A fitted model's guesses for materials that may not exist (not calculations):

crystal; symmetry; case; method; remark; result
In₄TeSe₂S₃; P1, triclinic; -; ML-HSEsol; -; predicted band gap 1.93 eV
RhSeCl; F4̄3m, cubic; -; ML-r2SCAN; -; predicted band gap 1.22 eV
Ca₃Mg₂P₄; C2/m, monoclinic; (112̄) facet; ML-r2SCAN; -; work function 3.83 eV
KTcO₄ (potassium pertechnetate); I4₁/a, tetragonal; vanadium at the Tc position; ML-DD-RSH-CAM; further charges may be stable; transition level above valence band (+1/0) 3.83 eV
MgGeO₃ (magnesium metagermanate); Cmcm, orthorhombic; Al at the Mg position, in the growth limit that most favours this defect; ML-r2SCAN with HSE06 band edges; further charges may be stable; formation energy with Fermi level in mid gap 0.33 eV
LaGa2Ge2; P4/nmm; (112) surface; ML-RPBE; -; adsorption energy of H by RPBE 0.02 eV
Mg2Nb3Ga5Bi8O30; Cc; -; ML-r2SCAN+U; without LO-TO splitting; highest zone-center phonon 816 cm-1
CaGa₂O₄ (calcium gallate); P2₁/m, monoclinic; O self-interstitial, in the growth limit that most favours this defect; ML-r2SCAN with HSE06 band edges; further charges may be stable; formation energy with Fermi level in mid gap 2.60 eV